# Surrogate-model predictions for known or invented materials (not simulated directly)

According to ML-r2SCAN, a neutral O vacancy in LaPdO3 (Pnma) (O-rich) has a formation energy E_f of 2.01 eV.
According to ML-r²SCAN+rVV10, a neutral Se monovacancy (V_{Se}) in Mn1 Se4 Sn1 Tl2 (P2₁/c, monoclinic) (Se-rich) has a formation energy E_f of 1.47 eV.
According to ML-r2SCAN, a neutral O monovacancy (V_{O}) in Ca1 Ge1 Na2 O4 (Pmn2₁, orthorhombic) (O-rich) has a formation energy E_f of 4.33 eV.
According to ML-r²SCAN+rVV10, a neutral Ba monovacancy (V_{Ba}) in Ba2 Cr1 S4 (Pnma, orthorhombic) (Ba-rich) has a formation energy E_f of 6.21 eV.